Estimates from a network trained on simulations for real and hypothetical materials (not calculations):

Within ML-r2SCAN+rVV10, the Tl2CuAs4Se6S2 (31-1) surface in Cm, #8 is found to have a surface energy of 0.3 J/m². a-MgGeO3 on a GaN substrate was studied in ML-r2SCAN with hybrid band edges (remark: a learned potential made the glass; this method failed a lab check), where its electron barrier equals 1.2 eV.